Estimated by a model fitted to DFT

* diamond cubic Si (Fd-3m), interstitial Li atom complexed with an interstitial F atom: surrogate HSE06 (remark: shallow levels aren't counted) transition level above valence band (+2/0) 0.29 eV
* MgO (Fm-3m), Be on Mg's site next to interstitial H: estimated HSE06 binding energy (positive if they attract) (Fermi level at the valence band's top) 0.76 eV
* β-Si3N4, Zr-on-Si substitution complexed with a Te-on-N substitution: ML-HSE06 binding energy (positive if they attract) (Fermi level at the valence band's top) 1.16 eV
* diamond (C), interstitial O atom complexed with Mn on a lattice site: ML-HSE06 binding energy (positive if they attract) (Mn_C(+2) + O_i(0) → Mn_C–O_i(+2)) 2.32 eV